ML-r2SCAN meta-GGA predicts that hexagonal ZrOsAl (P-62m, No. 189) has an ω$_{p}$ of 2.70 eV.
ML-r2SCAN+rVV10 predicts that hexagonal InGaTe$_{2}$S (P6$_{1}$, No. 169) has an effective hole mass of 1.17 m_e.
ML-r2SCAN+rVV10 gives cubic MgAg (110)/orthorhombic copper antimony disulfide (001) (remark: this method failed a lab check) a work per unit area to separate the interface into two free surfaces of 1.05 J/m^2.
ML-r2SCAN meta-GGA gives the (001) surface of UCuP2 (I4/mmm) a specific surface energy of 1.35 J/m^2.
ML-r2SCAN with HSE06 band edges predicts that an yttrium antisite on the calcium site in orthorhombic CaY$_{2}$S$_{4}$ (Pnma, No. 62) (remark: further charges may be stable) has a (0/+1) level relative to the valence band maximum of 2.46 eV.
ML-r2SCAN meta-GGA gives a (21-34)-oriented NZP-type CaTi$_{4}$(PO$_{4}$)$_{6}$ surface a specific surface energy of 0.96 J/m^2.
ML-r2SCAN+rVV10 gives the Sn_Si + Si_Sn antisite pair in trigonal SnSiTe$_{3}$ (P-31m, No. 162) (charge: 0) a ΔE for site exchange of a nearby atom pair of 1.11 eV.
an ML model of the study of adsorption in HSE06 (starting from r2SCAN+rVV10's structures) predicts that a (001)-oriented tetragonal Cr$_{3}$Fe surface (P4/mmm, No. 123) has an energy of adsorption of CO from the Heyd–Scuseria–Ernzerhof (HSE06) functional of -2.47 eV.
ML-r2SCAN meta-GGA gives orthorhombic CaZn$_{6}$Ag$_{6}$ (Immm, No. 71) an estimated band-gap energy of 0.00 eV.
ML-r2SCAN+rVV10 with HSE06 band edges predicts that a hexagonal carbon (0001)/wolframite indium niobate (110) stack (remark: this method failed a lab check) has a Φ$_{Bn}$ of 1.39 eV.
ML-r2SCAN+D3 gives non-crystalline S-As-Y (30 at.% As and 10 at.% Y, balance S) (remark: a learned potential made the glass) an estimated gap without tail states of 2.07 eV.
an ML model of a dielectric-dependent hybrid + SOC predicts that the yttrium indium oxide/Ag$_{0.5}$K$_{0.5}$TaO$_{3}$ interface, strained to BiSc$_{0.25}$In$_{0.75}$O$_{3}$ (001) (remark: this method failed a lab check) has a hole barrier from YInO$_{3}$ into K$_{0.5}$Ag$_{0.5}$TaO$_{3}$ of -0.17 eV.
ML-r2SCAN+rVV10 predicts that orthorhombic BaCdF$_{4}$ (Cmc2$_{1}$, No. 36) (remark: without LO-TO splitting) has a highest phonon wavenumber at q = 0 (without LO–TO splitting) of 445 cm^-1.
ML-r2SCAN+rVV10 predicts that a niobium (110) contact to 1L MoSi$_{2}$N$_{4}$ has a rigid work of separation of 0.49 J/m^2.
ML-r2SCAN with HSE06 band edges gives chlorine on the sulfur site in orthorhombic YMgScS$_{4}$ (Imma, No. 74) (remark: further charges may be stable) a (0/+1) level relative to the valence band maximum of 2.56 eV.
ML-HSE06 hybrid DFT predicts that selenium on the nitrogen site in triclinic Sc$_{4}$Si$_{3}$BN$_{9}$ (P1, No. 1) (remark: further charges may be stable) has a (0/+1) level relative to the valence band maximum of 3.33 eV.
ML-r2SCAN meta-GGA predicts that rhombohedral Sc$_{4}$Ru$_{2}$CuAl (R-3m, No. 166) has a B$_{0}$ of 121 GPa.
ML-r2SCAN+rVV10 gives tetragonal Sr$_{8}$As$_{5}$S (I-4, No. 82) an ω$_{p}$ of 1.43 eV.
ML-r2SCAN+D3 predicts that non-crystalline Ge$_{0.13}$Si$_{0.23}$S$_{0.64}$ (remark: a learned potential made the glass) has a formation energy per atom of -0.50 eV per atom.
ML-r2SCAN meta-GGA predicts that non-crystalline silicon aluminum scandium oxynitride (Al/(Si+Al+Sc) = 0.3, Sc/(Si+Al+Sc) = 0.19, N/(N+O) = 0.25) (remark: a learned potential made the glass) has a formation energy per atom of -2.60 eV per atom.
ML-GGA-PBEsol predicts that orthorhombic Th$_{7}$C$_{2}$Mo$_{6}$ (Fmmm, No. 69) has a ΔE$_{f}$ of -0.03 eV per atom.
ML-r2SCAN+rVV10 with HSE06 band edges gives orthorhombic strontium hafnate (001) grown on rhombohedral Ba$_{3}$As$_{2}$O$_{8}$ (0001) a hole barrier from SrHfO$_{3}$ into Ba$_{3}$As$_{2}$O$_{8}$ of 0.88 eV.
ML-r2SCAN meta-GGA gives Mg3Mn4Zn4Ag (P3m1) an estimated band-gap energy of 0.00 eV.
ML-r2SCAN meta-GGA predicts that monoclinic GeNb$_{9}$O$_{9}$Cl$_{20}$F (Cm, No. 8) has an estimated band-gap energy of 0.95 eV.
ML-r2SCAN meta-GGA gives orthorhombic NbCuP (Pnma, No. 62) a shear elastic modulus of 83 GPa.
ML-HSE06 hybrid DFT gives a sulfur vacancy defect in CdCuLiSiS₄ (I4̄) (remark: further charges may be stable) a (-1/0) level relative to the valence band maximum of 2.65 eV.
ML-r2SCAN meta-GGA gives orthorhombic Cu$_{3}$Sn$_{2}$ (Pnma, No. 62) an estimated band-gap energy of 0.00 eV.
ML-r2SCAN+rVV10 gives the (10-1) surface of Ca2SnSiO4IBr (P-1) a specific surface energy of 0.42 J/m^2.
ML-r2SCAN with HSE06 band edges gives SiGe (001) contacted by TaCr$_{2}$ (remark: this method failed a lab check) a Φ$_{Bn}$ of 0.63 eV.
ML-r2SCAN+rVV10 gives non-crystalline Si$_{0.65}$P$_{0.14}$Pb$_{0.13}$Zn$_{0.08}$O$_{1.86}$ (remark: a learned potential made the glass) a formation energy per atom of -2.65 eV per atom.
ML-r2SCAN meta-GGA predicts that tetragonal O$_{2}$Ir$_{3}$PtGe$_{4}$ (P-4m2, No. 115) has a shear elastic modulus of 60 GPa.
ML-r2SCAN meta-GGA gives AuCu₄Er (F4̄3m) a B$_{0}$ of 137 GPa.